{"formula": "ScMg2Pt", "sg": "Cmcm, No. 63", "case": "(010) facet", "xc": "ML-r2SCAN", "surface formation energy [J/m2]": 1.01}
{"formula": "In7B3", "sg": "Amm2", "case": "(011) surface", "xc": "ML-r2SCAN", "surface formation energy [J/m2]": 0.42}